Estimates from a network trained on simulations (not calculations):

ML-r2SCAN+rVV10 run on Li5Ge2Pb2ICl12 (space group Pmc2_1, No. 26) finished: distance to the next valence band = 0.10 eV
ML-DFT (r2SCAN) run on Pt4Ni2In6Sc7Y2 (space group Amm2, No. 38) finished: resistivity times mean free path along best axis = 11 ×10⁻¹⁶ Ω m²
ML-HSE06 + SOC run on Al0.8125Ga0.1875As0.125Sb0.875–Al0.25In0.75P heterointerface, strained to InAs (001) finished: predicted second layer's gap = 1.2 eV
ML-DFT (r2SCAN) run on Br2Au4Sb (space group I4/mmm) finished: interband ε2 (1.25 eV) = 7
ML-r2SCAN+U run on MnRbOF3 (space group P1, No. 1) finished: mean field temperature = 110 K
ML-DFT (r2SCAN) run on GeCdIn2(20-1) surface (space group Cm, No. 8) finished: tensile surface stress averaged over directions = 0.6 N/m
ML-DFT (r2SCAN) run on SrPtO3 (space group P6322) finished: electron mass (in the ab plane) = 8 m_e
ML-r2SCAN+U run on cubic Mn3B7O13Cl boracite, for T = 300 K finished: frequency below which heat is carried (50%) = 74 cm-1
ML-r2SCAN+U run on MnCa2SrCl8 (space group P2/m, No. 10) finished: predicted band gap with spin-orbit coupling = 4.7 eV
ML-DFT (r2SCAN) run on SrGe4O9 (space group P321, No. 150) finished: mean phonon frequency = 409 cm-1
ML-DFT (r2SCAN) run on La2Co2SnSi (space group P4mm) finished: resistivity times mean free path = 33 ×10⁻¹⁶ Ω m²
ML-r2SCAN + SOC run on KCs2P (space group P6_3/mmc, No. 194) finished: valence spin splitting coefficient α = 0.000 eV Å